crystal, symmetry, system, functional, remark, result
amorphous Ge52Ti11Se37, -, -, ML-r2SCAN+rVV10, a learned potential made the glass, ΔEf -0.23 eV per atom
intermetallic Mo10Zn7, C2/m, -, ML-r²SCAN, -, bulk modulus 189 GPa
Sb2O5, C2/c, "neutral O vacancy, O-rich", ML-r²SCAN, -, ΔEf 2.68 eV
Ti3Pt on amorphous SiO2, -, -, ML-r²SCAN, a learned potential made the glass, ideal work of separation with unrelaxed surfaces 2.79 J/m^2
Si0.85Mg0.15O1.85 glass, -, -, an ML model of a learned potential, -, density ρ 2.26 g/cm^3
Zn2Si2As3P, C2, As vacancy, ML-DD-RSH-CAM, further charges may be stable, (0/+1) thermodynamic transition level above the valence band edge 0.64 eV
mercury beryllium telluride HgBe7Te8, F-43m, -, ML-r2SCAN+rVV10, -, average electron effective mass 0.43 m₀
monolayer α-In2Se3 (octahedral In down) on Ru(10-11), -, -, ML-r2SCAN+rVV10, -, work of separation without relaxation 3.69 J/m^2
yttrium scandium telluride Y3ScTe6, Cmc2_1, "(010)-oriented surface, from the bulk band edges", ML-HSE, -, E_vac − E_VBM 5.85 eV
intermetallic Pt6GaSn, P4/mmm, -, ML-r²SCAN, -, intraband plasma frequency 2.71 eV
magnesium scandium hafnium selenide MgSc2HfSe6, R3, "Hf–Mg exchange defect, charge: 0", ML-r2SCAN+rVV10, -, formation energy of a close antisite pair 0.45 eV
amorphous Al86Sr14 oxynitride with 22% N, -, -, an ML model of a learned potential, -, density ρ 3.23 g/cm^3
Ba2SrAs6Ir3Ru3, R3m, -, ML-HSE, -, predicted Eg 0.00 eV
nickel zirconium telluride NiZrTe, P4/nmm, "Zr–Te exchange defect, charge: 0", ML-r2SCAN+rVV10, -, formation energy of a close antisite pair 3.57 eV
NbP(001) (I4_1md)/LiI(100) (Fm-3m) Schottky contact, -, -, ML-r2SCAN+rVV10 with HSE06 band edges, this method failed a lab check, electron injection barrier 1.60 eV
(210) LaTeI surface, Pnma, -, ML-r²SCAN, -, E_vac − E_VBM 5.44 eV